Estimates from a network trained on simulations

[ML-r2SCAN] (10-1)-oriented CeZr7O16 surface (P1): γ_surf = 1.31 J/m2